Surrogate-model predictions

{"compound": "zinc-blende InP", "system": "substitutional F on the P sublattice paired with Ga at a P site", "method": "ML-predicted HSE06", "binding energy (positive if they attract) (F_P(+2) + Ga_P(+1) → F_P–Ga_P(+3)) [eV]": 0.05}
{"compound": "4H-SiC", "system": "Mg on Si's site next to interstitial N", "method": "ML-estimated HSE06", "fixed-charge binding energy for Mg_Si(-1) + N_i(0) → Mg_Si–N_i(-1) [eV]": 1.82}
{"compound": "alpha-Al2O3", "system": "Cl_i-Cu_i pair", "method": "ML-predicted HSE06", "remark": "shallow levels aren't counted", "(+2/+1) level measured from the valence band maximum [eV]": 3.01}
{"compound": "β-Si3N4", "system": "carbon substituting for nitrogen next to tin on the silicon site", "method": "estimated HSE06", "binding energy at E_F = the valence band's top [eV]": 0.32}
{"compound": "CdTe", "space_group": "F-43m", "system": "F migration by the interstitial mechanism, zinc-blende, charge +1", "method": "ML-predicted HSE06", "diffusion barrier [eV]": 1.16}
{"compound": "zinc-blende GaAs", "space_group": "F-43m", "system": "Li_Ga-Sn_Ga pair", "method": "estimated HSE06", "remark": "shallow levels aren't counted", "transition level above valence band (0/-1) [eV]": 0.05}
{"compound": "ZrSiO4", "space_group": "I41/amd", "system": "Al_Si-Ta_Zr pair", "method": "ML-HSE06", "remark": "shallow levels aren't counted", "transition level above valence band (-1/-2) [eV]": 6.16}
{"compound": "wurtzite AlN", "space_group": "P63mc", "system": "Nb at a site normally held by Al with substitutional Mg on the Al site as its nearest neighbour", "method": "ML-predicted HSE06", "binding energy in the neutral charge state [eV]": 3.84}
{"compound": "ZnTe", "space_group": "F-43m", "system": "Pd migration by the interstitial mechanism, zinc-blende, charge 0", "method": "ML-estimated r2SCAN", "migration barrier [eV]": 0.39}
{"compound": "bixbyite Sc2O3", "system": "La_Sc-Li_Sc pair", "method": "ML-predicted HSE06", "binding energy, neutral complex from neutral partners [eV]": 0.83}
{"compound": "h-BN", "space_group": "P63/mmc", "system": "arsenic in place of one nitrogen atom next to a boron atom occupying a nitrogen site", "method": "ML-predicted HSE06", "remark": "shallow levels aren't counted", "transition level for +2/+1 relative to the VBM [eV]": 0.52}
{"compound": "HfZrO4", "space_group": "Pc", "system": "single Ge atom replacing Hf and substitutional P on the Zr site on neighbouring sites, an ordered alloy", "method": "ML-estimated HSE06", "energy gain upon Ge_Hf(-2) + P_Zr(-1) → Ge_Hf–P_Zr(-3) [eV]": 0.36}
{"compound": "InGaAs2", "space_group": "P-4m2", "system": "interstitial W in the 0 charge state, ordered zinc-blende", "method": "ML-predicted HSE06", "diffusion barrier [eV]": 0.87}
{"compound": "TaC", "space_group": "Fm-3m", "system": "H on the Ta site paired with a Ta vacancy, rock-salt", "method": "surrogate r2SCAN", "diffusion barrier [eV]": 3.77}
{"compound": "cubic In2O3", "system": "nearest-neighbour pair of the Co interstitial and one Mg atom in place of a host In atom", "method": "ML-HSE06", "remark": "shallow levels aren't counted", "+1/0 thermodynamic level (from VBM) [eV]": 2.52}
{"compound": "monoclinic HfO2", "system": "As replacing an O atom next to interstitial F", "method": "surrogate HSE06", "binding energy (positive if they attract) (As_O(+2) + F_i(-1) → As_O–F_i(+1)) [eV]": 1.94}
{"compound": "diamond cubic Si", "space_group": "Fd-3m", "system": "In_Si-Lu_Si pair", "method": "ML-HSE06", "binding energy associated with In_Si(0) + Lu_Si(+1) → In_Si–Lu_Si(+1) [eV]": 1.33}
{"compound": "diamond (C)", "system": "Si on C's site next to interstitial Fe", "method": "estimated HSE06", "binding energy, neutral complex from neutral partners [eV]": 0.38}
{"compound": "tetragonal SrTiO3", "system": "interstitial H with Zr occupying one Ti site as its nearest neighbour", "method": "surrogate HSE06", "binding energy (positive if they attract) (Zr_Ti(0) + H_i(+1) → Zr_Ti–H_i(+1)) [eV]": -0.17}
{"compound": "SnO2", "space_group": "P42/mnm", "system": "S migration by the interstitial mechanism, rutile, charge -2", "method": "ML-predicted r2SCAN", "hopping barrier for long-range diffusion [eV]": 0.55}
{"compound": "cubic BAs", "space_group": "F-43m", "system": "K_B-Na_B complex", "method": "surrogate HSE06", "binding energy when E_F lies at mid-gap [eV]": 1.1}
{"compound": "quartz (SiO2)", "space_group": "P3221", "system": "vacancy left by a missing Si atom next to a single Na interstitial", "method": "surrogate HSE06", "remark": "shallow levels aren't counted", "thermodynamic charge transition level (-2/-3) from the valence band [eV]": 4.96}
{"compound": "orthorhombic Si2N2O", "system": "nearest-neighbor pair of substitutional Sn on the Si sublattice and P in place of one Si atom", "method": "ML-HSE06", "binding energy of the pair in charge state -3 [eV]": -0.23}
{"compound": "wurtzite GaN", "space_group": "P63mc", "system": "complex of lutetium replacing a gallium atom and a Mn_Ga substitution", "method": "ML-HSE06", "binding energy at E_F = the conduction band's bottom [eV]": 0.09}
{"compound": "InGaZnO4", "space_group": "P2/m", "system": "nearest-neighbor pair of Hf replacing an In atom and Ca in place of one Zn atom, an ordered alloy", "method": "estimated HSE06", "complex binding energy, Ca_Zn(0) + Hf_In(+1) → Ca_Zn–Hf_In(+1) [eV]": 0.13}
{"compound": "diamond-cubic Ge", "space_group": "Fd-3m", "system": "Li interstitial beside Bi in place of one Ge atom", "method": "estimated HSE06", "remark": "shallow levels aren't counted", "E(+2/0) − E_VBM [eV]": 0.58}
{"compound": "quartz-type GeO2", "system": "Al on Ge's site next to Zn on Ge's site", "method": "estimated HSE06", "pair binding energy (Al_Ge(-1) + Zn_Ge(0) → Al_Ge–Zn_Ge(-1)) [eV]": 0.7}
{"compound": "rutile TiO2", "system": "N in place of one O atom paired with a H_i interstitial", "method": "ML-HSE06", "complex binding energy, N_O(-1) + H_i(+1) → N_O–H_i(0) [eV]": 0.39}
{"compound": "zinc-blende GaP", "space_group": "F-43m", "system": "Be_Ga-Co_i pair", "method": "ML-estimated HSE06", "binding energy of the complex formed via Be_Ga(-1) + Co_i(+1) → Be_Ga–Co_i(0) [eV]": 0.73}
{"compound": "hafnon, HfSiO4", "system": "complex of an extra, interstitial Fe atom and interstitial Na", "method": "ML-HSE06", "remark": "shallow levels aren't counted", "transition level below conduction band (+3/+2) [eV]": 4.95}
{"compound": "bulk 2H-MoS2", "system": "first-neighbour pair formed by substitutional C on the Mo site and the Hf-on-Mo substitution", "method": "estimated HSE06", "remark": "shallow levels aren't counted", "transition level above valence band (-1/-2) [eV]": 0.66}
{"compound": "ZrO2", "space_group": "P42/nmc", "system": "interstitial S diffusion, tetragonal, charge +2", "method": "estimated HSE06", "migration enthalpy [eV]": 1.55}